# Output of a DFT surrogate (not first-principles results)

1. La1 Mo1 O5 Rb1 [P4/nmm]: ML-HSE06 estimated band gap 4.08 eV
2. ordered BaTa0.25Nb0.75F7 [P63/mmc]: ML-r2SCAN hole mass 17.0 m_e
3. Cu2MgSiSe3S [Cm], P on Si's site: ML-HSE06 (remark: further charges may be stable) transition level above valence band (0/-1) 1.59 eV
4. Ag1 Cl6 Cs2 Ru1 [Fm-3m]: ML-r2SCAN mean electron effective mass 4.4 m_e
5. RaCu3O4 [Cmmm]: ML-HSEsol static dielectric constant 10.2
6. CaCu2Au3 [P6/mmm], (0001) surface: ML-r2SCAN surface energy 1.12 J/m2
7. Au1 Br3 Pt1 Rh3 Te16 [I4/mmm]: ML-r2SCAN plasma frequency 2.27 eV
8. aluminum(001) deposited on yttrium orthosilicate (−111) (X2 oxyorthosilicate structure): ML-r2SCAN+rVV10 (remark: this method failed a lab check) work of separation 1.05 J/m²
9. WNi4 contact to zinc telluride (001): ML-r2SCAN with HSE06 band edges (remark: this method failed a lab check) electron barrier 1.49 eV
10. Cd1 Mg8 N6(031) [C222]: ML-r2SCAN ionization energy 3.68 eV
11. body-centered cubic V, dilute Sc impurity: ML-r2SCAN heat of solution from its element 1.41 eV
12. Li2Cu2O3 [Cmcm]: ML-r2SCAN estimated band gap 0.89 eV